Estimates for ideal, clean interfaces

ML-r2SCAN+rVV10 gives a MnSb(101̄0)/Pb₂ZrTiO₆(100) [perovskite (110)] junction (remark: this method failed a lab check: work of separation) a work of separation of 1.07 J/m².

ML-r2SCAN+rVV10 gives a Nb₂GaC(0001)/FeAl₆(001) junction a work of separation of 4.05 J/m².

ML-r2SCAN+rVV10 gives Pm-3m YZn(100) on I4mm BaSrTi2O6(110) [perovskite (100)] (remark: this method failed a lab check: work of separation) a work of separation of 2.47 J/m².

ML-r2SCAN+rVV10 predicts that an Al(100)/LaS(100) junction has a work of separation of 1.29 J/m².

ML-r2SCAN+rVV10 gives Fd-3m TiW(111) [bcc (111)] on Pc Ag2ZnSiS4(010) (remark: this method failed a lab check: work of separation) a work of separation of 2.34 J/m².

ML-r2SCAN+rVV10 gives an YPt₂(110)/Ru₂Si(001) junction a work of separation of 3.85 J/m².

ML-r2SCAN+rVV10 predicts that an Y₂BiO₂(001)/BaTe(100) junction (remark: this method failed a lab check: work of separation) has a work of separation of 0.78 J/m².

ML-r2SCAN+rVV10 predicts that a Ta₂Ni(110)/HfB₂(0001) junction has a work of separation of 7.46 J/m².

ML-r2SCAN+rVV10 predicts that P213 RuSi(110) on R-3m KLaTe2(10-14) has a work of separation of 0.9 J/m².

ML-r2SCAN+rVV10 predicts that a SrMg(100)/WN(101̄0) junction has a work of separation of 2.18 J/m².

ML-r2SCAN+rVV10 predicts that CuPd(110) on Ti-ended Ti3AlC2(0001) (312 MAX structure) (remark: this method has passed no lab check, and failed one on pairs that react) has a work of separation of 4.7 J/m².

ML-r2SCAN+rVV10 predicts that an Au(100)/Mg(0001) junction has a work of separation of 2.8 J/m².

ML-r2SCAN+rVV10 gives a HgF₂(100)/tetragonal BaTiO₃(100) junction a work of separation of 1.63 J/m².

ML-r2SCAN+rVV10 gives Pnma PdGe(111) on P6/mmm MgB2(10-11) a work of separation of 2.19 J/m².

ML-r2SCAN+rVV10 predicts that a β-W(110)/Sr₄As₂O(001) junction (remark: this method failed a lab check: work of separation) has a work of separation of 2.04 J/m².

ML-r2SCAN+rVV10 predicts that a Na(100)/Rb₂S₃(100) junction (remark: this method failed a lab check: work of separation) has a work of separation of 1.22 J/m².

ML-r2SCAN+rVV10 gives a Ta₂B(001)/YB₂(112̄0) junction a work of separation of 3.53 J/m².

ML-r2SCAN+rVV10 gives a monoclinic MoO₂(100)/WN(0001) junction a work of separation of 3.35 J/m².

ML-r2SCAN+rVV10 gives a Pt₂Si₃(0001)/Ti₅Si₄(100) junction a work of separation of 3.35 J/m².

ML-r2SCAN+rVV10 gives a SrPd₂(100)/ZnAl₂Se₄(001) junction (remark: this method failed a lab check: work of separation) a work of separation of 2.07 J/m².

ML-r2SCAN+rVV10 predicts that a Ru₄Si₃(001)/BaO(100) junction (remark: this method failed a lab check: work of separation) has a work of separation of 1.71 J/m².

ML-r2SCAN+rVV10 gives an Ir₂Si(010)/Ho₂O₃(110) junction (remark: this method failed a lab check: work of separation) a work of separation of 1.68 J/m².

ML-r2SCAN+rVV10 gives a PrPt₂(111)/MoSe₂(0001) junction (remark: this method failed a lab check: work of separation) a work of separation of 1.23 J/m².

ML-r2SCAN+rVV10 predicts that a Ti₃SiC₂(0001)/Cu₂CdSiTe₄(103) junction (remark: this method failed a lab check: work of separation) has a work of separation of 3.08 J/m².